Q: What does ML-r2SCAN+rVV10 give for Rh14Bi8Sn8Ti9Zr9 in P-1, no. 2?
A: The estimated energy band gap is 0.5 eV.

Q: What does ML-r2SCAN meta-GGA give for Sr4TiZr3O12 in P4/mmm?
A: The estimated energy band gap is 2.8 eV.

Task: estimate the ML-r2SCAN meta-GGA result for HoIr3B2 in P6/mmm (remark: 4f levels left out).
Answer: estimated energy band gap 0.0 eV

Q: What does ML-r2SCAN+U+rVV10 give for Ni10UGdRa2O22 in P-1, no. 2?
A: The estimated energy band gap is 0.4 eV.

Q: What does ML-r2SCAN+rVV10 give for N2H4F2O6Pb2S2 in C2/c?
A: The estimated energy band gap is 4.8 eV.

Task: estimate the ML-r2SCAN meta-GGA result for TlLi5O4 in P4_2/nmc, no. 137.
Answer: estimated energy band gap 2.3 eV

Task: estimate the ML-r2SCAN meta-GGA result for Mg3Ca in P6_3/mmc, no. 194.
Answer: estimated energy band gap 0.0 eV

Q: What does ML-r2SCAN meta-GGA give for NbEu2CaO6 in P2_1/c, no. 14?
A: The estimated energy band gap is 0.0 eV.